Estimates for ideal, clean interfaces

Compound  Method  Remark  Result
Au (111)–CdF<sub>2</sub> (111) interface  ML-estimated r²SCAN+rVV10  this method failed a lab check: a work of adhesion's change between two substrates  interface separation energy 0.61 J/m^2
3C-Ag (111) on top of orthorhombic Cu<sub>3</sub>Ge (001)  ML-estimated r²SCAN+rVV10  -  work of separation per unit area 2.18 J/m^2
tetragonal W<sub>2</sub>B (001) on top of ε-Ni<sub>3</sub>N (0001)  ML-estimated r²SCAN+rVV10  -  work of separation per unit area 5.59 J/m^2
MgCu2-type NdPt<sub>2</sub> (110) on top of rhombohedral B<sub>13</sub>C<sub>2</sub> (01-12)  ML-estimated r²SCAN+rVV10  -  work of separation per unit area 3.57 J/m^2
tetragonal Nb<sub>5</sub>Se<sub>4</sub> (110) on top of CdI2-type PdTe<sub>2</sub> (0001)  ML-estimated r²SCAN+rVV10  -  work of separation per unit area 0.73 J/m^2
cubic Ir (100) on top of hexagonal LaSeF (10-10)  ML-estimated r²SCAN+rVV10  this method failed a lab check: work of separation  work of separation per unit area 0.75 J/m^2
tetragonal FePt (001) on top of tetragonal AgIn<sub>5</sub>Se<sub>8</sub> (001)  ML-estimated r²SCAN+rVV10  this method failed a lab check: work of separation  work of separation per unit area 2.15 J/m^2
hexagonal MnAs (10-10) on top of tetragonal WO<sub>3</sub> (001)  ML-estimated r²SCAN+rVV10  this method failed a lab check: work of separation  work of separation per unit area 0.77 J/m^2
face-centered cubic Rh (110) on top of tetragonal CuAu (110)  ML-estimated r²SCAN+rVV10  -  work of separation per unit area 3.68 J/m^2
anti-ThCr2Si2-type La<sub>2</sub>BiO<sub>2</sub> (103) on top of cubic InSb (110)  ML-estimated r²SCAN+rVV10  this method failed a lab check: work of separation  work of separation per unit area 0.63 J/m^2
monoclinic MoO<sub>2</sub> (10-1) on top of bcc Cs (110)  ML-estimated r²SCAN+rVV10  -  work of separation per unit area 1.43 J/m^2
monoclinic MoO<sub>2</sub> (010) on top of hexagonal perovskite Ba<sub>5</sub>Ta<sub>4</sub>O<sub>15</sub> (0001)  ML-estimated r²SCAN+rVV10  this method failed a lab check: work of separation  work of separation per unit area 0.54 J/m^2
Pb (001)–AlN (11−20) interface  ML-estimated r²SCAN+rVV10  this method failed its lab check  interface separation energy 0.68 J/m^2
I4/mmm Ba2PbO4(001) on P-4m2 AlInAs2(001) [zincblende (100)]  ML-estimated r²SCAN+rVV10  -  work of separation per unit area 1.11 J/m^2
Al(001) on Nb-ended Nb2AlC(0001) (211 MAX structure)  ML-estimated r²SCAN+rVV10  this method has passed no lab check, and failed one on pairs that react  interface separation energy 4.34 J/m^2
I-4 Ni3P(110) on F-43m AlSb(110)  ML-estimated r²SCAN+rVV10  this method failed a lab check: work of separation  work of separation per unit area 1.66 J/m^2